Predictions of a model fitted to DFT for possibly hypothetical materials:

crystal	symmetry	method	vibrational free energy at 50 K [meV atom⁻¹]
SrTeP	P63/mmc	ML-r2SCAN	24.6
As1 In1 S1 Zn1	R3m	ML-r2SCAN	30.3